ML estimates

Calculations on Ba2TbPd4Ga3 in P-4m2, #115 with ML-r²SCAN yield a visible transmittance T_vis at a film thickness of 10 nm of 38.6 %. With ML-r²SCAN+rVV10, we obtain for MgGeBi2 in I-42d a visible transmittance T_vis at a film thickness of 10 nm of 35.3 %. Calculations on Y4Au3 in Immm, #71 with ML-r²SCAN yield a visible transmittance T_vis at a film thickness of 10 nm of 40.0 %. Calculations on Sc2CuC2 in P4/mbm, #127 with ML-r²SCAN yield a visible transmittance T_vis at a film thickness of 10 nm of 39.2 %. With ML-r²SCAN, we obtain for MgTa2Ir3 in P4/mmm, #123 a visible transmittance T_vis at a film thickness of 10 nm of 19.2 %. Calculations on ScWB4 in P42/mmc with ML-r²SCAN yield a visible transmittance T_vis at a film thickness of 10 nm of 27.2 %. With ML-r²SCAN, we obtain for Ba3Rh3S8 in R-3m, #166 a visible transmittance T_vis at a film thickness of 10 nm of 46.1 %. Calculations on Y2Ir4Al3 in Cmce, #64 with ML-r²SCAN yield a visible transmittance T_vis at a film thickness of 10 nm of 23.9 %.